FO3SeTm (P2_1/c), neutral O-site vacancy, O-rich chemical potentials / ML-DFT-r2SCAN / ΔEf 3.1 eV
cesium zinc bromide Cs2ZnBr4 (Pnma), (010) facet, from the bulk band edges / ML-DFT-HSE06 / valence band maximum below the vacuum level 7.3 eV
CsBaCa3 intermetallic (I4_1md), (310) facet / ML-r²SCAN+rVV10 / E_vac − EF 2.4 eV
Be5Ag2Ga intermetallic (I4/mmm), (116) facet / ML-DFT-r2SCAN / E_vac − EF 4.6 eV
Fe in W at 650 K / ML-DFT-r2SCAN / free energy of grain boundary segregation -0.9 eV
calcium tin telluride CaSn4Te5 (I4) / ML-r²SCAN+rVV10 / predicted bandgap energy 0.7 eV
lanthanum gadolinium vanadium oxide LaGd3V4O16 (C222), 300 K / ML-DFT-r2SCAN / isotopically pure κph 6 W/(m K)
P63/mmc Tm(0001) on Pnnm NiSb2(010) / ML-r²SCAN+rVV10 (remark: this method failed a lab check) / interfacial work of separation 2.7 J/m2
a-Nb0.7Ge0.3O2.35/single-layer WS2 stack / ML-r²SCAN with hybrid band edges (remark: a learned potential made the glass; this method failed a lab check) / CBO (Nb0.7Ge0.3O2.35 − WS2) 0.2 eV
Zr (P6_3/mmc), dilute limit of Ir doping / ML-DFT-r2SCAN / solution energy relative to the elemental solute -0.6 eV
AlAsSi2 (Imm2) / ML-DFT-r2SCAN / αV/3 at room temperature 4 ×10⁻⁶ K⁻¹
F9RbRhSnY (Pmn2_1) / ML-DFT-r2SCAN / hole effective mass mh* 11 m_0
a-As–Te–Se (21 at.% As, 49 at.% Te and 30 at.% Se) / ML-r²SCAN with HSE06's shift (remark: a learned potential made the glass; this method failed a lab check) / predicted optical band gap (Tauc) 0.8 eV
zirconium palladium boride ZrPd3B (Pm-3m), neutral Pd-site vacancy, Pd-rich chemical potentials / ML-DFT-r2SCAN / ΔEf 1.1 eV
trigonal La2O2S (01-11)/hexagonal WSe2 (0001), fit 2 / ML-r²SCAN+rVV10 with HSE06 band edges / VBO (La2O2S − WSe2) -0.7 eV
TlFeO(CO3) (P-62m) / ML-r²SCAN+U / B0 63 GPa
film of Pd (111) on ZrN (110) (rock salt structure) / ML-r²SCAN+rVV10 (remark: this method failed a lab check) / interfacial work of separation 3.9 J/m2
monolayer InSe on Pb(111) / ML-r²SCAN+rVV10 / rigid work of separation 0.4 J/m2
trigonal Sm2O2Se (01-11)/orthorhombic BaAu2P4 (111) / ML-r²SCAN+rVV10 with HSE06 band edges (remark: 4f levels left out) / VBO (Sm2O2Se − BaAu2P4) -1.1 eV
a-Ta–Ga–As–Se (22 at.% Ta, 13 at.% Ga, 7 at.% As and 58 at.% Se) / an ML model of a learned potential / mass density 5.4 g/cm³
Mo host with Ti solute at T = 850 K / ML-DFT-r2SCAN / free energy of grain boundary segregation -0.1 eV
chromium aluminum germanide Cr2AlGe3 (P1) / ML-DFT-r2SCAN / shear modulus of elasticity 76 GPa
Tb2YMg10Mn5Ni2Pd (P1) / ML-DFT-r2SCAN / formation energy -0.1 eV/atom
cubic Pt (110) on a monoclinic V2O5 (001) substrate / ML-r²SCAN+rVV10 with HSE06 band edges (remark: this method failed a lab check) / n-type Schottky barrier height 0.3 eV
tetragonal TiAlN2 (001) [rock salt (100)] on a tetragonal MgTa2O6 (100) substrate / ML-r²SCAN+rVV10 with HSE06 band edges (remark: this method failed a lab check) / n-type Schottky barrier height 0.4 eV
C8H3FO4Cu (P2_1/c) / ML-r²SCAN+rVV10 / hole effective mass mh* 11 m_0
Zr4GeN2 (Cmcm), (023) surface / ML-DFT-r2SCAN / surface energy σ 1.8 J/m2
FMnPSr (P4/nmm) / ML-DFT-r2SCAN / electron effective mass m* 4 m_0
GePtSe (Pca2_1), As incorporated on the Se sublattice / ML-r²SCAN with HSE06 band edges (remark: further charges may be stable) / acceptor ionization energy (0/-) 0.0 eV
BaCu2Sn2 intermetallic (C2/m), (110) facet / ML-DFT-r2SCAN / E_vac − EF 2.7 eV
lithium lanthanum plutonium telluride Li4LaPu3Te8 (R-3m) / ML-DFT-r2SCAN / hole effective mass mh* 1.5 m_0
amorphous Ni–Y–B alloy (58 at.% Ni, 37 at.% Y and 5 at.% B) / ML-DFT-r2SCAN (remark: a learned potential made the glass) / mass density 6.5 g/cm³